ML-r2SCAN meta-GGA gives NiAl on CdTe(110) an interface energy of 1.34 J/m².
ML-r2SCAN+rVV10 predicts that PS in bilayer form (remark: this method failed a lab check) has a work of separation of 0.239 J/m².